Q: What does ML-RPBE give for a (2-1-11)-oriented surface of Ga1 In1 Mo1 (P3212)?
A: The RPBE adsorption energy of H is -0.43 eV.

Task: estimate the ML-r2SCAN+U+rVV10 result for Cs3 F9 W2 (P63/mmc).
Answer: hole mass 28.6 m₀

Q: What does ML-r2SCAN give for Mn3VFe12N16 (R-3m)?
A: The resistivity ρ at 300 K is 86 micro-ohm cm.

Q: What does ML-r2SCAN+rVV10 with HSE06 band edges give for an IrGe4(10-10) [P3121]/MgO2H2(0001) [P-3m1] Schottky contact (remark: this method failed a lab check)?
A: The ΦBn is 3.62 eV.

Task: estimate the ML-r2SCAN result for a neutral Al vacancy in AlZr4S8 (F-43m) (Al-rich).
Answer: E_f 1.98 eV

Q: What does an ML model of a dielectric-dependent hybrid + spin-orbit coupling give for SrZrO3/SrSnO3 on PbSnO3(001) (remark: this method failed a lab check)?
A: The CBM of SrSnO3 relative to SrZrO3 is -1.86 eV.

Q: What does ML-r2SCAN with HSE06 band edges give for the W/H-terminated diamond(111) interface (remark: this method failed a lab check)?
A: The ΦBn is 4.64 eV.

Q: What does an ML model of the study of adsorption in HSE06+D4 (starting from r2SCAN+rVV10's structures) give for a (111)-oriented surface of Al2 O9 Y4 (P1)?
A: The ΔE_O* (HSE06+D4) is 1.12 eV.